ML-r²SCAN predicts that a Mg3La/Cd2SeTe(001) Schottky junction has a γ_int of -1.6 J m-2.

ML-r²SCAN predicts that a molybdenum mononitride/zinc oxide (10-10) Schottky junction has a γ_int of -2.4 J m-2.

ML-r²SCAN gives a dimolybdenum boride/cadmium sulfide (10-10) Schottky junction a γ_int of 1.4 J m-2.

ML-r²SCAN predicts that a Mg2La/germanium(111) Schottky junction has a γ_int of -1.1 J m-2.

ML-r²SCAN predicts that a rhenium/O-terminated diamond(111) Schottky junction has a γ_int of -2.3 J m-2.

ML-r²SCAN predicts that a dinickel silicide/AlGaN2(0001) Schottky junction has a γ_int of 2.0 J m-2.

ML-r²SCAN predicts that a palladium/Ga2AsP(001) Schottky junction has a γ_int of -1.5 J m-2.

ML-r²SCAN gives Pt7Cu on GaAs(001) a γ_int of -0.2 J m-2.

ML-r²SCAN predicts that a nickel arsenide/Ga2AsP(001) Schottky junction has a γ_int of 1.0 J m-2.

ML-r²SCAN predicts that a molybdenum monoboride/gallium antimonide (110) Schottky junction has a γ_int of 1.6 J m-2.

ML-r²SCAN predicts that an erbium monosulfide/6H-SiC(0001) Schottky junction has a γ_int of 1.6 J m-2.

ML-r²SCAN predicts that a Zr2Ag/SiGe(100) Schottky junction has a γ_int of -1.1 J m-2.

ML-r²SCAN predicts that a trinickel boride/3C-SiC(110) Schottky junction has a γ_int of 1.9 J m-2.

ML-r²SCAN predicts that a V3Sb/germanium(111) Schottky junction has a γ_int of 0.9 J m-2.

ML-r²SCAN gives a Ti3Au/germanium(100) Schottky junction a γ_int of 0.1 J m-2.

ML-r²SCAN gives a tungsten/In2AsP(001) Schottky junction a γ_int of 1.5 J m-2.

ML-r²SCAN predicts that ErS on Ge(110) has a γ_int of 0.5 J m-2.

ML-r²SCAN gives a ScCu/InGaAs2(001) Schottky junction a γ_int of -1.0 J m-2.

ML-r²SCAN predicts that a tungsten disilicide/germanium(110) Schottky junction has a γ_int of 1.8 J m-2.

ML-r²SCAN predicts that a V3Pt/Cd2SeTe(110) Schottky junction has a γ_int of 1.3 J m-2.

ML-r²SCAN predicts that a Cr3Ge/zinc selenide (001) Schottky junction has a γ_int of 1.7 J m-2.

ML-r²SCAN gives a Hf2Pd/silicon(110) Schottky junction a γ_int of 0.3 J m-2.

ML-r²SCAN gives LaCu2 on InGaAs2(001) a γ_int of -1.4 J m-2.

ML-r²SCAN gives Sc5Si3 on Si(110) a γ_int of 0.7 J m-2.

ML-r²SCAN predicts that YPt3 on β-Ga2O3(010) has a γ_int of 0.6 J m-2.

ML-r²SCAN predicts that a LaRu2/beryllium telluride (110) Schottky junction has a γ_int of -1.2 J m-2.

ML-r²SCAN predicts that a platinum dibismuthide/c-BN(001) Schottky junction has a γ_int of 5.1 J m-2.

ML-r²SCAN predicts that Ni3Al on Si(111), with segregated Pt has a γ_int of -0.4 J m-2.

ML-r²SCAN gives TiSi2 on ZnTe(110) a γ_int of 1.2 J m-2.

ML-r²SCAN gives a V3Rh/InAlP2(001) Schottky junction a γ_int of 0.4 J m-2.

ML-r²SCAN gives a europium/6H-SiC(000-1) Schottky junction a γ_int of 1.0 J m-2.

ML-r²SCAN predicts that Ca on AlP(001) has a γ_int of -1.8 J m-2.